Estimated by a model fitted to DFT

Q: What does estimated HSE06 give for a carbon–cobalt defect pair (C_B–Co_i) in h-boron nitride?
A: The binding energy (positive if they attract) (C_B(-1) + Co_i(-1) → C_B–Co_i(-2)) is 1.63 eV.

Q: What does ML-predicted HSE06 give for an yttrium–hydrogen defect pair (Y_Ga–H_i) in monoclinic gallium(III) oxide?
A: The binding energy (positive if they attract) (Y_Ga(0) + H_i(+1) → Y_Ga–H_i(+1)) is 0.13 eV.